Approximate values from a learned model for possibly hypothetical materials (not simulated directly)

ML-r²SCAN gives the aluminum chromium telluride Al<sub>4</sub>Cr<sub>2</sub>Te<sub>9</sub> (space group Pbam) an estimated hydrostatic deformation potential of the gap (dE_g/dlnV) of 0.38 eV.

ML-r²SCAN predicts that the sodium rhodium hydride Na<sub>3</sub>RhH<sub>6</sub> (space group Pnma) has an estimated hydrostatic deformation potential of the gap (dE_g/dlnV) of -0.92 eV.

ML-r²SCAN gives CsBiClF<sub>3</sub> (space group I-42m) an estimated hydrostatic deformation potential of the gap (dE_g/dlnV) of 0.67 eV.

ML-r²SCAN predicts that the strontium potassium tungsten oxide SrKW<sub>2</sub>O<sub>8</sub> (space group P-1) has an estimated hydrostatic deformation potential of the gap (dE_g/dlnV) of 0.51 eV.

ML-r²SCAN+U predicts that VOF (space group Pmn2<sub>1</sub>) has an estimated hydrostatic deformation potential of the gap (dE_g/dlnV) of 1.98 eV.

ML-r²SCAN gives the barium calcium oxide BaCa<sub>2</sub>O<sub>3</sub> (space group Immm) an estimated hydrostatic deformation potential of the gap (dE_g/dlnV) of 1.18 eV.

ML-r²SCAN+rVV10 predicts that Cs6AlP3 (space group P21/m) has an estimated hydrostatic deformation potential of the gap (dE_g/dlnV) of -3.62 eV.

ML-r²SCAN gives Ti2ZnO6 (space group P-31m) an estimated hydrostatic deformation potential of the gap (dE_g/dlnV) of -0.11 eV.

ML-r²SCAN predicts that Tl<sub>3</sub>AsO<sub>4</sub> (space group P6<sub>3</sub>) has an estimated hydrostatic deformation potential of the gap (dE_g/dlnV) of 2.31 eV.

ML-r²SCAN gives MnZn<sub>3</sub>Hg<sub>4</sub>C<sub>12</sub>N<sub>12</sub> (space group P-1) an estimated hydrostatic deformation potential of the gap (dE_g/dlnV) of 3.27 eV.

ML-r²SCAN+U gives the nickel indium oxide NiIn<sub>2</sub>O<sub>4</sub> (space group I4<sub>1</sub>/amd) an estimated hydrostatic deformation potential of the gap (dE_g/dlnV) of -2.01 eV.

ML-r²SCAN+rVV10 gives P3H (space group P63/mmc) an estimated hydrostatic deformation potential of the gap (dE_g/dlnV) of 2.99 eV.

ML-r²SCAN gives CaCs(SO<sub>4</sub>)<sub>2</sub> (space group P-1) an estimated hydrostatic deformation potential of the gap (dE_g/dlnV) of 0.03 eV.

ML-r²SCAN gives the rubidium lithium copper oxide RbLiCu<sub>2</sub>O<sub>3</sub> (space group P4<sub>2</sub>/mnm) an estimated hydrostatic deformation potential of the gap (dE_g/dlnV) of -0.73 eV.

ML-r²SCAN gives BaLa2ZnSe5 (space group I4/mcm) an estimated hydrostatic deformation potential of the gap (dE_g/dlnV) of 2.01 eV.

ML-r²SCAN predicts that CaAl2SnO6 (space group R-3) has an estimated hydrostatic deformation potential of the gap (dE_g/dlnV) of -6.06 eV.

ML-r²SCAN+U predicts that ZnSc2NiO6 (space group P1) has an estimated hydrostatic deformation potential of the gap (dE_g/dlnV) of -1.16 eV.

ML-r²SCAN predicts that Na<sub>2</sub>Bi<sub>2</sub>O<sub>2</sub>SeS (space group P4mm) has an estimated hydrostatic deformation potential of the gap (dE_g/dlnV) of -2.43 eV.

ML-r²SCAN gives Sb<sub>6</sub>ZnO<sub>8</sub>(SO<sub>4</sub>)<sub>2</sub> (space group C2) an estimated hydrostatic deformation potential of the gap (dE_g/dlnV) of 0.43 eV.

ML-r²SCAN+U gives GdHfV2O6 (space group R3) an estimated hydrostatic deformation potential of the gap (dE_g/dlnV) of 0.90 eV.

ML-r²SCAN gives LiLa(CN<sub>2</sub>)<sub>2</sub> (space group P2<sub>1</sub>/m) an estimated hydrostatic deformation potential of the gap (dE_g/dlnV) of -1.27 eV.

ML-r²SCAN+rVV10 gives DyAsSe<sub>3</sub>S (space group P2<sub>1</sub>/m) (remark: 4f levels left out) an estimated hydrostatic deformation potential of the gap (dE_g/dlnV) of 2.33 eV.

ML-r²SCAN+U gives BaZn<sub>2</sub>(AsO<sub>4</sub>)<sub>2</sub> (space group R-3) an estimated hydrostatic deformation potential of the gap (dE_g/dlnV) of -1.73 eV.

ML-r²SCAN gives Na<sub>2</sub>S<sub>2</sub>O<sub>7</sub> (space group C2/c) an estimated hydrostatic deformation potential of the gap (dE_g/dlnV) of -3.13 eV.

ML-r²SCAN gives the sodium strontium oxide NaSrO<sub>2</sub> (space group C2/m) an estimated hydrostatic deformation potential of the gap (dE_g/dlnV) of -2.10 eV.

ML-r²SCAN predicts that the barium gallium oxide BaGa<sub>2</sub>O<sub>4</sub> (space group Pnma) has an estimated hydrostatic deformation potential of the gap (dE_g/dlnV) of -6.11 eV.

ML-r²SCAN+rVV10 predicts that Ba2ErGaS5 (space group Cmc21) (remark: 4f levels left out) has an estimated hydrostatic deformation potential of the gap (dE_g/dlnV) of 1.60 eV.

ML-r²SCAN gives the beryllium arsenide BeAs (space group Pbca) an estimated hydrostatic deformation potential of the gap (dE_g/dlnV) of 0.26 eV.

ML-r²SCAN gives Sr7NiOs2O12 (space group R32) an estimated hydrostatic deformation potential of the gap (dE_g/dlnV) of 0.71 eV.

ML-r²SCAN+rVV10 predicts that SF (space group P1) has an estimated hydrostatic deformation potential of the gap (dE_g/dlnV) of 1.34 eV.

ML-r²SCAN gives the thallium silver bismuth fluoride TlAgBiF<sub>6</sub> (space group Cmmm) an estimated hydrostatic deformation potential of the gap (dE_g/dlnV) of 1.50 eV.

ML-r²SCAN+rVV10 gives C7H15NaO7Se (space group P21) an estimated hydrostatic deformation potential of the gap (dE_g/dlnV) of 0.65 eV.